Q: What does ML-r²SCAN+rVV10 give for VGaP2O8 (space group No. 15)?
A: The highest longitudinal-optic mode frequency at the Brillouin zone centre is 1225 cm^-1.

Q: What does ML-DFT (r2SCAN) give for the Ru-Os compound RuOs3 (space group No. 59)?
A: The solar absorptance αs (opaque) is 35.3 %.

Q: What does ML-DFT (r2SCAN) give for Y3Ni3Si (space group C2/m)?
A: The imaginary dielectric function ε2 (interband only) at 5 eV is 6.10.

Task: estimate the ML-DFT (r2SCAN) result for KAcAs2Se6 (space group No. 14).
Answer: estimated rate of change of the minimum vertical gap with the natural logarithm of volume 0.85 eV